These calculated values have been blurred a little, so none is exact

{"compound": "α-Al2O3", "space_group": "R-3c", "system": "vacancy of Al next to interstitial H", "method": "approximate HSE06", "remark": "the host may rearrange around v_Al–H_i(+2); the host may rearrange around v_Al(+1); v_Al can rearrange into a lower defect", "pairing energy (positive means attraction) for V_Al¹⁺ + Hᵢ¹⁺ → (V_Al-Hᵢ)²⁺ [eV]": 1.89}
{"compound": "wurtzite GaN", "space_group": "P63mc", "system": "As on N's site next to a vacancy of Ga", "method": "approximate HSE06", "remark": "As_N–v_Ga can rearrange into a lower defect", "pairing energy (positive means attraction) for As_N⁰ + V_Ga³⁻ → (As_N-V_Ga)³⁻ [eV]": 1.87}
{"compound": "monoclinic HfO₂", "space_group": "#14", "system": "complex formed by Mg on the Hf site and Sn on the Hf site", "method": "approximate HSE06", "pairing energy (positive means attraction) for Mg_Hf²⁻ + Sn_Hf²⁻ → (Mg_Hf-Sn_Hf)⁴⁻ [eV]": -0.76}
{"compound": "ZnGaInO₄", "space_group": "#10", "system": "complex formed by Hf on the In site and Mg on the Zn site, an ordered alloy", "method": "approximate HSE06", "pairing energy (positive means attraction) for Hf_In¹⁺ + Mg_Zn⁰ → (Hf_In-Mg_Zn)¹⁺ [eV]": 0.41}